Estimates, from a fitted model

CaP2H6S9, ML-estimated volume per atom: 16.06 Å³ per atom (RT)